CuTe$_3$ (Pbcn) | ML-r2SCAN+rVV10 | intraband plasma frequency: 4.4 eV
Ag$_2$HgGeTe$_4$ (I$\bar{4}$), (1 3 2) face | ML-r²SCAN | surface energy per unit area: 0.3 J/m²
MgAlIrS$_4$ (Imma) | ML-r²SCAN | predicted E$_g$: 1.7 eV
Al$_{16}$Ga$_4$Sb$_5$As$_{15}$ (P2) | ML-r²SCAN | enthalpy of formation: -0.5 eV/atom
Fm-3m NaF(100) on Pnma GeSe(001) | ML-r2SCAN+rVV10 with HSE06 band edges | valence band discontinuity ΔE$_v$ (positive if higher in NaF): -3.8 eV
nickel containing dissolved zirconium at 850 kelvin | ML-r²SCAN | ΔG$_{seg}$ (bulk → GB): -1.1 eV
K$_2$AgNbS$_4$ (Fddd), (0 1 0) face, from the bulk band edges | ML-HSE | ionization energy: 6.2 eV
amorphous Sc50Si44Ta6 oxynitride with 40% N | an ML model of a learned potential | density ρ: 3.8 g/cm^3
amorphous Al$_{0.68}$Si$_{0.28}$Ga$_{0.04}$O$_{1.64}$ | ML-r²SCAN (remark: a learned potential made the glass) | static relative permittivity ε$_r$: 7.2
Pt$_3$GaGe$_5$ (Imm2) | ML-r²SCAN | shear modulus μ: 25 GPa
Zr$_4$V$_3$Mo$_3$Re$_2$ (C2/m), (2 0 $\bar{1}$) face | ML-r²SCAN | surface energy per unit area: 2.8 J/m²
Ba2AlNbO6 (C2) | ML-HSE | predicted E$_g$: 4.4 eV
Rb$_2$Sn$_2$Br$_5$F (Amm2) | ML-r2SCAN+rVV10 | electron band mass: 0.3 mₑ
Ca$_4$MgTi$_3$Sn$_3$O$_{17}$ (P1) | ML-r²SCAN | electron band mass: 2.0 mₑ
Fr$_2$Be$_3$S$_4$ (P1) | ML-r2SCAN+rVV10 | effective mass of holes: 2.0 mₑ
Ru3Sb on amorphous Al2O3 | ML-r²SCAN (remark: a learned potential made the glass) | ideal work of separation with unrelaxed surfaces: 0.4 J/m²
RbCoIrS$_3$ (P2$_1$/m), (0 0 1) face, from the bulk band edges | ML-HSE | ionization energy: 3.0 eV
Ti (P6/mmm), dilute Pd solute | ML-r²SCAN | solution energy relative to the elemental solute: -0.8 eV
CuRh2O4 (Fd-3m), (100) surface, from the bulk band edges | ML-r²SCAN | ionization energy: 5.0 eV
a-Al$_{0.5}$In$_{0.5}$O$_{1.09}$N$_{0.27}$ gate dielectric on GaN | ML-r2SCAN with hybrid band edges (remark: a learned potential made the glass; this method failed a lab check) | ΔE$_c$ (barrier for electrons): -0.6 eV
ScCa2Ti (Cmcm) | ML-r²SCAN | intraband plasma frequency: 1.7 eV
Li$_4$Mg$_3$Si$_2$Hg$_2$Te$_7$Se$_4$ (C2/m), for T = 300 K | ML-r2SCAN+rVV10 | κ$_L$ (isotopically pure): 0.8 W/m-K
La$_4$O$_3$Br$_4$ (Pmm2) | ML-HSE | predicted E$_g$: 1.1 eV
SrRh$_4$Ge$_3$Si$_2$O$_{17}$ (P$\bar{1}$) | ML-HSE | predicted E$_g$: 3.2 eV